A fitted model's guesses (not first-principles results).

[ML-DFT (r2SCAN)] Y3Si4BRu4 (space group I-42m): energy width ΔE of the hyperbolic window = 0.00 eV
[ML-DFT (r2SCAN)] Mg7Ga2Co2 (space group No. 12): first (lowest) plasmon energy = 13 eV
[ML-DFT (r2SCAN)] La2Co3 (space group No. 64): logarithmic volume derivative of the magnetic moment = 1.1
[ML-DFT (r2SCAN)] Ti6Co7AgP8 (space group P4/mmm): cohesive energy = 5.1 eV/atom